Values estimated by a neural network (not simulated directly):

ML-r2SCAN+U run on Mn₇V₂Cu₂O₁₅ (#60) finished: hole mass = 6.4 m_e
ML-r2SCAN+rVV10, without spin-orbit coupling, averaged at 300 K, over all directions run on In₈Hg₂P₈SeS (#2) finished: mean hole mass = 0.70 mₑ